# Properties predicted by machine learning for real and hypothetical materials (not calculations)

[ML-r2SCAN+rVV10] Ga(010) on TaN-ended Ta2N(−12−11) (ε-Fe2N structure) (remark: this method failed a lab check): work of separation = 2.8 J/m²
[ML-r2SCAN+rVV10] CuAu(101) coating on NbSi2(0001) (remark: this method failed a lab check): work of separation = 2.9 J/m²
[ML-r2SCAN+rVV10] Al(111) coating on Zr-terminated SrZrO3(010) (remark: this method failed a lab check): work of separation = 1.1 J/m²
[ML-r2SCAN+rVV10] Pb(111) coating on Sr-terminated SrHfO3(101) (remark: this method failed a lab check): work of separation = 0.6 J/m²
[ML-r2SCAN+rVV10] Ag(111) coating on YTaO4(010) (remark: this method failed a lab check): work of separation = 0.5 J/m²
[ML-r2SCAN+rVV10] Pt(111) coating on Si-terminated W5Si3(110) (remark: this method failed a lab check): work of separation = 4.2 J/m²
[ML-r2SCAN+rVV10] Pb(001) coating on Sr2TiO4(001) (remark: this method failed a lab check): work of separation = 0.5 J/m²
[ML-r2SCAN+rVV10] Os(0001) on AlN(10−10) (wurtzite structure) (remark: this method failed a lab check): work of separation = 2.7 J/m²
[ML-r2SCAN+rVV10] Os(0001) on NiSi2(111) (fluorite structure) (remark: this method failed a lab check): work of separation = 3.9 J/m²
[ML-r2SCAN+rVV10] Ir(111) coating on Sr2TiO4(001) (remark: this method failed a lab check): work of separation = 1.0 J/m²
[ML-r2SCAN+rVV10] Fe(110) coating on CeO2(111) (remark: this method failed a lab check): work of separation = 2.2 J/m²
[ML-r2SCAN+rVV10] Pb(001) on TiO2(101) (rutile structure) (remark: this method failed a lab check): work of separation = 0.5 J/m²
[ML-r2SCAN+rVV10] Al3Sc(111) on Ti2N(110) (anti-rutile structure) (remark: this method failed a lab check): work of separation = 2.8 J/m²
[ML-r2SCAN+rVV10] Ni(001) coating on ZrC(110) (remark: this method failed a lab check): work of separation = 4.5 J/m²
[ML-r2SCAN+rVV10] AgMg(110) coating on Sr-terminated SrSnO3(010) (remark: this method failed a lab check): work of separation = 0.8 J/m²
[ML-r2SCAN+rVV10] Ce(001) coating on Ti-terminated Ti2AlC(0001) (remark: this method failed a lab check): work of separation = 3.1 J/m²
[ML-r2SCAN+rVV10] Pt(111) coating on BaO(001) (remark: this method failed a lab check): work of separation = 1.2 J/m²
[ML-r2SCAN+rVV10] CoAl(110) coating on B-terminated ScB2(11−21) (remark: this method failed a lab check): work of separation = 4.0 J/m²
[ML-r2SCAN+rVV10] Cd(0001) coating on RuO2(110) (remark: this method failed a lab check): work of separation = 1.5 J/m²
[ML-r2SCAN+rVV10] Mo(110) on CaF2(110) (fluorite structure) (remark: this method failed a lab check): work of separation = 0.7 J/m²
[ML-r2SCAN+rVV10] NiAl(110) coating on LiYF4(112) (remark: this method failed a lab check): work of separation = 0.5 J/m²
[ML-r2SCAN+rVV10] Tl(0001) coating on La2O3(0001) (remark: this method failed a lab check): work of separation = 0.5 J/m²
[ML-r2SCAN+rVV10] AgMg(110) coating on La2SiO5(−101) (remark: this method failed a lab check): work of separation = 1.0 J/m²
[ML-r2SCAN+rVV10] Rh(001) on Ta-ended TaN(10−11) (tungsten carbide structure) (remark: this method failed a lab check): work of separation = 5.6 J/m²